Estimates for ideal, clean interfaces

We ran surrogate r²SCAN+rVV10 on TaRu(101)/Cu2CdSiTe4(103) (remark: this method failed a lab check: work of separation) and found that its work of separation is 2.38 J m⁻².

When V(110) on top of Ti-terminated Ti3SiC2(0001) (312 MAX type) is calculated with surrogate r²SCAN+rVV10 (remark: this method has passed no lab check, and failed one on pairs that react), the work of separation is 4.43 J m⁻².

We ran surrogate r²SCAN+rVV10 on Pnma NiGe(011) on P21212 Pd7Se4(010) and found that its work of separation is 2.41 J m⁻².

We ran surrogate r²SCAN+rVV10 on Ti3AlC(111)/CoSi2(111) and found that its work of separation is 3.94 J m⁻².

When SmRh(110)/Cu3Al(100) is calculated with surrogate r²SCAN+rVV10, the work of separation is 2.85 J m⁻².

When I4/mmm In(001) on R-3m PtCoO2(11-20) is calculated with surrogate r²SCAN+rVV10, the work of separation is 2.11 J m⁻².

When WC(10-10)/Sr3BiN(110) is calculated with surrogate r²SCAN+rVV10 (remark: this method failed a lab check: work of separation), the work of separation is 1.37 J m⁻².

When La(111) on top of Sc-terminated ScB2(11−21) (aluminium diboride type) is calculated with surrogate r²SCAN+rVV10 (remark: this method has passed no lab check, and failed one on pairs that react), the work of separation is 2.02 J m⁻².

We ran surrogate r²SCAN+rVV10 on CuAu(101)/Mo5Ge3(110) and found that its work of separation is 3.06 J m⁻².

We ran surrogate r²SCAN+rVV10 on Pm-3m YZn(110) on Pbcn W2C(010) and found that its work of separation is 4.01 J m⁻².

We ran surrogate r²SCAN+rVV10 on TaB(001)/Sr4As2O(001) (remark: this method failed a lab check: work of separation) and found that its work of separation is 1.21 J m⁻².

When BiTaO4(010)/LiCoO2(10-14) is calculated with surrogate r²SCAN+rVV10, the work of separation is 0.47 J m⁻².